A fitted model's guesses for possibly hypothetical materials (not simulated directly)

Crystal & Space group & System & Functional & Remark & Result \\
\hline
Ba2DyNbO6 (barium dysprosium niobate) & I4mm & at 300 K & ML-r2SCAN meta-GGA & - & lattice thermal conductivity in 100 nm grains 1.76 W/(m K) \\
CuBi2F12 & P-1 & - & ML-r2SCAN+rVV10 shifted to the HSE06 gap & - & Abbe number 19.3 \\
SrSc2InGe3 & Imm2 & - & ML-r2SCAN meta-GGA & - & hydrostatic bulk modulus 64 GPa \\
OsSi4P4 & P1 & - & ML-r2SCAN+rVV10 shifted to the HSE06 gap & - & birefringence at 589 nm 0.158 \\
Sr2InMoO6 & P2_1/c & - & ML-r2SCAN+U & - & distance to the next conduction band of its spin 0.00 eV \\
HfPd3Au2 & Cmmm & - & ML-r2SCAN meta-GGA & - & interband ε2 (3 eV) 17.7 \\
a-Zn–Ge–Sb–Te (9 at.% Zn, 13 at.% Ge, 29 at.% Sb and 49 at.% Te) & - & - & ML-r2SCAN+rVV10 & a learned potential made the glass & mean coordination 3.0 \\
Mg3AlGa8Sn4 & P4_2/mnm & - & ML-r2SCAN meta-GGA & - & elastic constant (C33) 67 GPa \\
HoZnB4 & Pbam & - & ML-r2SCAN meta-GGA & - & longitudinal sound speed 7.16 km/s \\
Ba5In2 & Ibam & - & ML-r2SCAN meta-GGA & - & elastic constant (C66) 11.7 GPa \\
Bi4Sb2S9 & P2_1/m & - & ML-r2SCAN+rVV10 & - & estimated least direct gap with spin-orbit coupling 1.16 eV \\
YTi2Zn4Cr & Pmmm & - & ML-r2SCAN meta-GGA & - & states at the Fermi level 0.410 per eV per atom \\